| Formula | Space group | Method | Remark | Highest-frequency Γ mode without LO–TO splitting [1/cm] |
|---|---|---|---|---|
| TiTaN3 | P2_1, no. 4 | ML-DFT-r2SCAN | without LO-TO splitting | 829 |
| YMgFe4 | F-43m, no. 216 | ML-DFT-r2SCAN | without LO-TO splitting | 296 |
| Fe3Al2Si3 | P-1 | ML-DFT-r2SCAN | without LO-TO splitting | 533 |
| ordered Bi2Se2.5Te0.5 | C2/m, no. 12 | ML-DFT-r2SCAN | without LO-TO splitting | 170 |
| KAlGe2W2O12 | P4/nmm, no. 129 | ML-DFT-HSE06 | without LO-TO splitting | 1008 |
| KMnBr3·2H2O | P-1, no. 2 | ML-r2SCAN+U | without LO-TO splitting | 3660 |
| K3Cu3Sb2 | R-3m, no. 166 | ML-r2SCAN+rVV10 | without LO-TO splitting | 254 |
| RuBi4Br2 | C2/m, no. 12 | ML-r2SCAN+rVV10 | without LO-TO splitting | 235 |
| InNi4Ru | F-43m, no. 216 | ML-DFT-r2SCAN | without LO-TO splitting | 316 |
| BaLaAgS3 | Pnma, no. 62 | ML-r2SCAN+rVV10 | without LO-TO splitting | 281 |
| CaBi2F8 | Fmm2, no. 42 | ML-DFT-r2SCAN | without LO-TO splitting | 467 |
| Pb2PdO4 | Pbam | ML-r2SCANh | without LO-TO splitting | 588 |